Estimated by a model fitted to DFT

We ran surrogate HSE06 on the Mg-Hf pair (Mg_La–Hf_La) in hexagonal La2O3 and found that its binding energy (positive if they attract) (Hf_La(+1) + Mg_La(0) → Hf_La–Mg_La(+1)) is 0.29 eV.

We ran ML-HSE06 on the Mn-As pair (Mn_i–As_Ga) in cubic GaAs and found that its binding energy (positive if they attract) (Fermi level at the conduction band's bottom) is 0.81 eV.

We ran estimated HSE06 on the Fe-Cl pair (Fe_Al–Cl_O) in corundum (Al2O3) and found that its binding energy (positive if they attract) (Cl_O(-1) + Fe_Al(-2) → Cl_O–Fe_Al(-3)) is 1.24 eV.

We ran surrogate HSE06 on the Ni-Cd pair (Ni_i–Cd_Al) in wurtzite AlN (P6_3mc, No. 186) and found that its binding energy (positive if they attract) (Fermi level at the conduction band's bottom) is 0.31 eV.

When the Zn-Y pair (Zn_Ga–Y_Zn) in ZnGaInO4 (P2/m, No. 10) (long-range-ordered alloy) is calculated with surrogate HSE06, the binding energy (positive if they attract) (between neutral defects) is 2.81 eV.

We ran ML-HSE06 on the O-P pair (O_i–P_O) in ferroelectric orthorhombic HfO2 and found that its binding energy (positive if they attract) (Fermi level at the conduction band's bottom) is 0.26 eV.

We ran ML-predicted HSE06 on the Na-Ge pair (Na_i–Ge_B) in BN (F-43m, No. 216) and found that its binding energy (positive if they attract) (Ge_B(+1) + Na_i(0) → Ge_B–Na_i(+1)) is 0.94 eV.

We ran estimated HSE06 on the La-In pair (La_Hf–In_Hf) in ordered Hf0.5Zr0.5O2 (Pc, No. 7) (long-range-ordered alloy) and found that its binding energy (positive if they attract) (In_Hf(-1) + La_Hf(-1) → In_Hf–La_Hf(-2)) is -0.11 eV.

We ran ML-predicted HSE06 on the Cr-C pair (Cr_i–C_i) in 4H-SiC and found that its binding energy (positive if they attract) (C_i(+1) + Cr_i(+1) → C_i–Cr_i(+2)) is 1.69 eV.

We ran ML-estimated HSE06 on the C-Cr pair (C_i–Cr_C) in diamond (C) and found that its binding energy (positive if they attract) (between neutral defects) is 3.96 eV.

When Fe on Zr's site next to In on Zr's site in monoclinic ZrO2 (P21/c) is calculated with surrogate HSE06, the binding energy (positive if they attract) (Fe_Zr(+1) + In_Zr(-1) → Fe_Zr–In_Zr(0)) is 0.35 eV.

We ran estimated HSE06 on C on Si's site next to Nb on Si's site in alpha-quartz SiO2 (P3221) and found that its binding energy (positive if they attract) (C_Si(0) + Nb_Si(0) → C_Si–Nb_Si(0)) is 0.98 eV.

When the In-Si pair (In_i–Si_O) in bixbyite In2O3 is calculated with ML-estimated HSE06, the binding energy (positive if they attract) (between neutral defects) is 2.44 eV.

When the Hf-Cd pair (Hf_Ga–Cd_Ga) in alpha-GaN is calculated with ML-predicted HSE06, the binding energy (positive if they attract) (between neutral defects) is 3.29 eV.

We ran ML-estimated HSE06 on Mg on Ga's site next to Nb on Ga's site in CuAu-I ordered InGaAs2 (P-4m2) (an ordered alloy) and found that its binding energy (positive if they attract) (Fermi level at the conduction band's bottom) is 0.07 eV.

We ran ML-predicted HSE06 on the F-Au pair (F_i–Au_Ge) in diamond-cubic Ge (Fd-3m, No. 227) and found that its binding energy (positive if they attract) (Au_Ge(0) + F_i(-1) → Au_Ge–F_i(-1)) is 0.46 eV.

We ran ML-estimated HSE06 on the Si-Sc pair (Si_i–Sc_Si) in diamond cubic Si and found that its binding energy (positive if they attract) (between neutral defects) is 1.92 eV.

We ran ML-estimated HSE06 on the C-P pair (C_i–P_Se) in 2H-WSe2 and found that its binding energy (positive if they attract) (Fermi level at mid-gap) is 1.78 eV.

We ran ML-predicted HSE06 on Al on Ge's site next to Cl on O's site in alpha-quartz GeO2 (P3121) and found that its binding energy (positive if they attract) (Al_Ge(+1) + Cl_O(+1) → Al_Ge–Cl_O(+2)) is 0.14 eV.

When Sr on In's site next to interstitial Ni in zinc-blende InP (F-43m) is calculated with surrogate HSE06, the binding energy (positive if they attract) (Sr_In(-1) + Ni_i(0) → Sr_In–Ni_i(-1)) is 0.26 eV.

We ran ML-HSE06 on the Sc-In pair (Sc_Ga–In_Ga) in 3C-GaP and found that its binding energy (positive if they attract) (In_Ga(0) + Sc_Ga(0) → In_Ga–Sc_Ga(0)) is 0.01 eV.

When the Ta-Cl pair (Ta_Zn–Cl_O) in wurtzite ZnO (P6_3mc, No. 186) is calculated with surrogate HSE06, the binding energy (positive if they attract) (Cl_O(+1) + Ta_Zn(+2) → Cl_O–Ta_Zn(+3)) is -1.27 eV.